Surrogate-model predictions

[surrogate r2SCAN+rVV10] orthorhombic Sn2S3 (001) with a trigonal CaMg2As2 (0001) overlayer: work per unit area to separate the interface into two free surfaces = 0.47 J m⁻²
[surrogate r2SCAN+rVV10] cubic antiperovskite Ca3PN (100) with a cubic KZnF3 (100) overlayer: work per unit area to separate the interface into two free surfaces = 1.96 J m⁻²
[surrogate r2SCAN+rVV10] fcc Ag (100) with a CsCl-type NdCd (111) overlayer: work per unit area to separate the interface into two free surfaces = 1.99 J m⁻²
[surrogate r2SCAN+rVV10] orthorhombic Ag3Sn (001) with a tetragonal Zr5Te4 (110) overlayer: work per unit area to separate the interface into two free surfaces = 1.08 J m⁻²
[surrogate r2SCAN+rVV10] half-Heusler VFeSb (110) with a cubic NiAl (110) overlayer (remark: this method failed a lab check: work of separation): work per unit area to separate the interface into two free surfaces = 3.59 J m⁻²
[surrogate r2SCAN+rVV10] tetragonal HfO2 (001) with a cubic BeSe (110) overlayer: work per unit area to separate the interface into two free surfaces = 1.41 J m⁻²
[surrogate r2SCAN+rVV10] orthorhombic InGaN2 (100) [wurtzite (11-20)] with a cubic Si (110) overlayer: work per unit area to separate the interface into two free surfaces = 2.46 J m⁻²
[surrogate r2SCAN+rVV10] hexagonal Ta5N6 (10-10) with a rhombohedral LaCuO3 (01-12) overlayer: work per unit area to separate the interface into two free surfaces = 7.34 J m⁻²
[surrogate r2SCAN+rVV10] TiO2 (100) [P4_2/mnm] with a cubic GaSb (100) overlayer: work per unit area to separate the interface into two free surfaces = 0.44 J m⁻²
[surrogate r2SCAN+rVV10] orthorhombic LaFeO3 (100) with a hexagonal NbAu2 (11-20) overlayer (remark: this method failed a lab check: work of separation): work per unit area to separate the interface into two free surfaces = 1.57 J m⁻²
[surrogate r2SCAN+rVV10] hexagonal ScAl3C3 (0001) with a tetragonal NbAs (001) overlayer (remark: this method failed a lab check: work of separation): work per unit area to separate the interface into two free surfaces = 2.48 J m⁻²
[surrogate r2SCAN+rVV10] tetragonal InGaP2 (100) [zincblende (110)] with a tetragonal Cu2S (101) overlayer: work per unit area to separate the interface into two free surfaces = 0.8 J m⁻²
[surrogate r2SCAN+rVV10] Rh(001) on N-ended Ta2N(0001) (ε-Fe2N structure) (remark: this method has passed no lab check, and failed one on pairs that react): reversible work per unit area to separate the interface into two free surfaces = 3.39 J m⁻²
[surrogate r2SCAN+rVV10] Fm-3m Cu(110) on I41md NbAs(101): work per unit area to separate the interface into two free surfaces = 2.67 J m⁻²
[surrogate r2SCAN+rVV10] CsCl-type TbZn (100) with a cubic YSe (100) overlayer: work per unit area to separate the interface into two free surfaces = 1.5 J m⁻²
[surrogate r2SCAN+rVV10] Pnnm NiSb2(010) on I4/m Zr5Te4(110): work per unit area to separate the interface into two free surfaces = 1.02 J m⁻²
[surrogate r2SCAN+rVV10] rhombohedral LaCuO3 (01-12) with a hexagonal Pt2Ge (10-10) overlayer: work per unit area to separate the interface into two free surfaces = 2.48 J m⁻²
[surrogate r2SCAN+rVV10] I41/amd Mo2N(001) on I41md NbAs(001): work per unit area to separate the interface into two free surfaces = 4.06 J m⁻²
[surrogate r2SCAN+rVV10] P-AuBr (001) with a rhombohedral B13C2 (0001) overlayer (remark: this method failed a lab check: work of separation): work per unit area to separate the interface into two free surfaces = 0.49 J m⁻²
[surrogate r2SCAN+rVV10] cubic SnTe (100) with a cubic In2O3 (100) overlayer: work per unit area to separate the interface into two free surfaces = 1.46 J m⁻²
[surrogate r2SCAN+rVV10] cubic PbSe (111) with a trigonal SrMg2Bi2 (0001) overlayer: work per unit area to separate the interface into two free surfaces = 0.55 J m⁻²
[surrogate r2SCAN+rVV10] rock-salt TbAs (100) with a cubic VN (100) overlayer: work per unit area to separate the interface into two free surfaces = 1.28 J m⁻²
[surrogate r2SCAN+rVV10] Pm-3m YAg(100) on I41/amd WB(001): work per unit area to separate the interface into two free surfaces = 3.77 J m⁻²
[surrogate r2SCAN+rVV10] cubic CdS (110) with a hexagonal Hf5Ge3 (10-11) overlayer (remark: this method failed a lab check: work of separation): work per unit area to separate the interface into two free surfaces = 1.95 J m⁻²